# Surrogate-model predictions for real and hypothetical materials

When RbTl2PaCl8 (No. 119) is calculated with ML-DFT-r2SCAN, the hole effective mass is 2.37 m0.
We ran ML-r2SCAN+U on CaFeScO4 (No. 11) and found that its hole effective mass is 3.3 m0.
We ran ML-r2SCAN+rVV10 on Cs2MgBeAs2 (No. 72) and found that its hole effective mass is 0.81 m0.
When C6H4CsNbO3 (P21/c) is calculated with ML-r2SCAN+rVV10, the hole effective mass is 8.8 m0.
We ran ML-r2SCAN+rVV10 on V(SO4)F3 (No. 60) and found that its hole effective mass is 7.7 m0.
We ran ML-r2SCAN+U on RbNaMo2O4 (No. 166) and found that its hole effective mass is 3.3 m0.
We ran ML-DFT-r2SCAN on Bi2OTe2 (No. 72) and found that its hole effective mass is 0.33 m0.
When BeRe2Bi6W3O26 (Cc) is calculated with ML-DFT-r2SCAN, the hole effective mass is 6.1 m0.
When C12H7Br2N (No. 4) is calculated with ML-r2SCAN+rVV10, the hole effective mass is 5.9 m0.
When C12H16CaN12O16Rb2 (No. 12) is calculated with ML-r2SCAN+rVV10, the hole effective mass is 18.4 m0.
We ran ML-r2SCAN+rVV10 on BiGeC2NH8S4 (No. 4) and found that its hole effective mass is 2.07 m0.
We ran ML-DFT-r2SCAN on SrBiO2I (No. 63) and found that its hole effective mass is 1.87 m0.
We ran ML-DFT-r2SCAN on MgGe3Se4 (No. 6) and found that its hole effective mass is 0.45 m0.
We ran ML-DFT-r2SCAN on Co10Hg5Se12O8 (No. 43) and found that its hole effective mass is 2.22 m0.
When Cu2C3N3H5I2 (No. 2) is calculated with ML-r2SCAN+rVV10, the hole effective mass is 4.3 m0.
When Ag5V2F12 (No. 59) is calculated with ML-r2SCAN+U, the hole effective mass is 7.9 m0.